Estimated by a model fitted to DFT

Formula & Method & Remark & Work of separation [J/m²] \\
\hline
Fd-3m YPt$_2$ (100) on top of P-4m2 AlInP$_2$ (112) [zincblende (110)] & ML-r2SCAN+rVV10 & this method failed a lab check: work of separation & 2.16 \\
I4/mmm Ba$_3$In$_2$O$_6$ (001) on top of P-3m1 La$_2$O$_2$S (01-11) & ML-r2SCAN+rVV10 & - & 0.57 \\
P6222 TaGe2(10-10) on Im-3m W(110) & ML-r2SCAN+rVV10 & - & 4.09 \\
Fd-3m LaRu2(110) on Fm-3m Al(111) & ML-r2SCAN+rVV10 & - & 3.37 \\
Fd-3m HfW2(111) on I4/mcm Zr2Ni(110) & ML-r2SCAN+rVV10 & - & 5.78 \\
Fm-3m DyH$_2$ (110) on top of Fm-3m NaI (110) & ML-r2SCAN+rVV10 & this method failed a lab check: work of separation & 0.45 \\
Cmcm Pd3S(001) on Cmcm ZrGe2(010) & ML-r2SCAN+rVV10 & - & 2.79 \\
Cmcm CaSO$_4$ (100) on top of P-3m1 MgCl$_2$ (0001) & ML-r2SCAN+rVV10 & - & 0.21 \\